Values estimated by a neural network for possibly hypothetical materials.

ML-HSE06 + spin-orbit coupling run on interface of GaAs₁₋ₓSbₓ (x = 0.75) with InₓGa₁₋ₓP (x = 0.8125), (110) orientation, at the in-plane lattice constant of InP (remark: this method failed a lab check) finished: valence-band edge of the first layer above that of the second layer = 1.05 eV
ML-HSE06 run on TmTlTe₂S₂ (R3c) finished: high-frequency dielectric constant ε_∞ = 9.9
ML-r2SCAN run on interface between InNi and a-ZrO₂ (remark: a learned potential made the glass; this method failed a lab check) finished: Φ_m,eff = 4.02 eV
ML-HSE06 run on K₂HI₂O₆Cl (Pca2₁) finished: high-frequency dielectric constant ε_∞ = 3.01
ML-RPBE run on CoGa₇N₈(100) (F4̄3m) finished: DFT-RPBE adsorption energy E_ads of H = -1.26 eV
ML-r2SCAN run on Be solute in Ni at 650 K finished: grain-boundary segregation free energy ΔG_seg = -0.38 eV
an ML model of the study of a defect (r2SCAN, against HSE06's band edges) run on Cu₂ZnSiTe₂Se₂ (C2), gallium-for-zinc substitution (remark: further charges may be stable) finished: defect formation energy for a midgap Fermi level, minimized over the allowed atomic chemical potentials = 0.73 eV
ML-r2SCAN run on InF₂H (Pnnm) finished: electron effective mass m* = 0.49 m_e
ML-r2SCAN run on Mn3Tl2Si3 (P-1) finished: bulk elastic modulus = 49.4 GPa
ML-r2SCAN+rVV10 with HSE06 band edges run on interface between CuAu(101) and Zr-terminated SrZrO₃(101) finished: n-type barrier height = 2.29 eV
ML-r2SCAN run on RbWO₂(AsO₄) (Pm) finished: electron effective mass m* = 2.25 m_e
ML-r2SCAN run on molybdenum-iron metallic glass (50 at.% Mo and 50 at.% Fe) (remark: a learned potential made the glass) finished: mass density ρ_m = 9.06 g/cm3
ML-r2SCAN run on Sc₆PtGa₂(001) (Immm) finished: work function Φ = 3.15 eV
ML-r2SCAN with hybrid band edges run on amorphous Be0.9Mg0.1O0.86N0.1 on monolayer WS2 (remark: a learned potential made the glass; this method failed a lab check) finished: conduction-band edge of the insulator above that of the semiconductor = 3.43 eV
ML-r2SCAN run on Be solute in Ti at 600 K finished: grain-boundary segregation free energy ΔG_seg = -0.38 eV
ML-r2SCAN+rVV10 run on a-Al–Te–Se (57 at.% Al, 16 at.% Te and 27 at.% Se) (remark: a learned potential made the glass) finished: mass density ρ_m = 3.79 g/cm3
ML-r2SCAN+U run on Ba4Be3O7 (I-43m) finished: modulus of elasticity in shear = 33.9 GPa
ML-r2SCAN+rVV10 run on BiCrBPTe₆(011̄5) (R3̄) finished: ionization potential = 5.00 eV
ML-HSE06 + spin-orbit coupling run on interface of In₀.₄₃₇₅Ga₀.₅₆₂₅As₀.₂₅P₀.₇₅ with InSb, (110) orientation, at the in-plane lattice constant of InAs₀.₃₁₂₅P₀.₆₈₇₅ (remark: this method failed a lab check) finished: conduction-band edge of the second layer above that of the first layer = 0.24 eV
ML-PBEsol run on ScSi2 (P6422) finished: modulus of elasticity in shear = 78 GPa
ML-r2SCAN run on LaHo₂CoTe₂S₄ (I4₁22) finished: formation energy per atom = -1.70 eV/atom
ML-r2SCAN run on LaSnSb(001) (Pbca) finished: work function Φ = 3.84 eV
ML-r2SCAN+rVV10 run on NaTiS4 (P21/c) finished: predicted VBM–CBM gap = 1.00 eV
ML-r2SCAN with HSE06 band edges run on Ca₃(BO₃)As (P6₃/mmc), oxygen-on-arsenic antisite (remark: further charges may be stable) finished: (+1/0) CTL above the VBM = 1.80 eV
an ML model of a dielectric-dependent hybrid + spin-orbit coupling run on interface of KTaO₃ with CaZrO₃, (001) orientation, at the in-plane lattice constant of K₀.₅Na₀.₅Ta₀.₂₅Nb₀.₇₅O₃ (remark: this method failed a lab check) finished: valence-band edge of the first layer above that of the second layer = 0.18 eV
ML-r2SCAN+U and HSE06 run on SrLiMn(AsO₄)₂ (P1̄) finished: static dielectric constant ε_0 = 9.3
ML-r2SCAN+rVV10 run on Ag₂CdSnTe₄ (I4̄2m), pair of Ag_Cd and Cd_Ag antisite defects, charge: 0 finished: E_f (close antisite pair) = 0.08 eV
ML-r2SCAN with HSE06 band edges run on In₃IrO₆ (R3̄), native oxygen interstitial (remark: further charges may be stable) finished: (+1/0) CTL above the VBM = 0.43 eV
ML-r2SCAN+rVV10 run on SnAs₂S₂ (P2₁2₁2₁), at 300 K finished: isotope-pure lattice thermal conductivity (LTC) = 1.21 W/m-K
ML-r2SCAN run on TiCo6Ir6 (Immm) finished: formation energy per atom = -0.11 eV/atom
ML-r2SCAN+rVV10 run on Ba₃CaGe₄Sb₈(114) (I4̄2d) finished: surface energy = 0.58 J m-2
an ML model of the study of a defect (r2SCAN, against HSE06's band edges) run on CdGa₁₈P₁₈S (R3), hydrogen interstitial (remark: further charges may be stable) finished: defect formation energy for a midgap Fermi level, minimized over the allowed atomic chemical potentials = 1.87 eV